Surrogate-model predictions

FeAl6(001)/TiTc(111) stack by ML-estimated r²SCAN+rVV10 → interface separation energy 4.82 J m-2
ZrNi3(10-10)/BaCO3(100) stack by ML-estimated r²SCAN+rVV10 (remark: this method failed a lab check: work of separation) → interface separation energy 0.99 J m-2
Ti(0001)/W5Si3(101) stack by ML-estimated r²SCAN+rVV10 (remark: this method has passed no lab check, and failed one on pairs that react) → work of interfacial separation per unit area 4.91 J m-2
Ag2BaSnS4(100)/Na2Se(111) stack by ML-estimated r²SCAN+rVV10 → interface separation energy 0.25 J m-2
BaS3(100)/SrIn2P2(0001) stack by ML-estimated r²SCAN+rVV10 → interface separation energy 1.58 J m-2
YCrO3(001)/Bi2Al4O9(010) stack by ML-estimated r²SCAN+rVV10 → interface separation energy 0.86 J m-2
Fm-3m Ir(110) on Pm-3m NbIr3(100) by ML-estimated r²SCAN+rVV10 → interface separation energy 5.94 J m-2
SmRh(100)/W2C(111) stack by ML-estimated r²SCAN+rVV10 → interface separation energy 4.62 J m-2
P-31m CaSb2O6(10-12) on Fm-3m LiI(111) by ML-estimated r²SCAN+rVV10 → interface separation energy 0.76 J m-2
Fd-3m ZnGa2O4(110) on R3m CsGeI3(11-20) by ML-estimated r²SCAN+rVV10 → interface separation energy 0.56 J m-2
Ta2N(10-10)/Nb2C(100) stack by ML-estimated r²SCAN+rVV10 → interface separation energy 3.89 J m-2
LuS(100)/NdPt2(110) stack by ML-estimated r²SCAN+rVV10 → interface separation energy 2.34 J m-2
Fm-3m Pt(100) on P21/m TiS3(001) by ML-estimated r²SCAN+rVV10 (remark: this method failed a lab check: work of separation) → interface separation energy 1.54 J m-2
Fd-3m LaPt2(111) on Cmcm Al2TiO5(010) by ML-estimated r²SCAN+rVV10 (remark: this method failed a lab check: work of separation) → interface separation energy 1.51 J m-2
Ta4AlC3(0001)/CaAgAs(10-10) stack by ML-estimated r²SCAN+rVV10 (remark: this method failed a lab check: work of separation) → interface separation energy 2.99 J m-2
In(101)/tetragonal YSi2(001) stack by ML-estimated r²SCAN+rVV10 → interface separation energy 1.27 J m-2